These notes report only estimates from a machine-learned model of what the named methods would give, not calculations or measurements. Some random noise has been added.

The surrogate DFT-HSE06 data give the binding energy (positive if they attract) (between neutral defects) for Co on Ti's site next to Hf on Ti's site in anatase TiO2 (I41/amd) as 0.5 eV.
For interstitial vanadium sitting between the RhSi film and the Si(001) surface (remark: an idealized interface), surrogate DFT-r2SCAN gives the segregation energy per atom (most stable interface position minus a position inside the semiconductor) as -2.2 eV.
When a single Al atom replacing Si at the interface of Si(001) with an overlayer of Pt$_{3}$Ga (remark: an idealized interface) is treated with surrogate DFT-r2SCAN, the energy of segregation (dopant at the optimal interface site minus dopant in the semiconductor) is about -1.70 eV.
With exchange and correlation described by surrogate DFT-HSE06, the binding energy (positive if they attract) (between neutral defects) for C in an interstitial position complexed with a P dopant on a Mg site in rock salt magnesia is 5.34 eV.
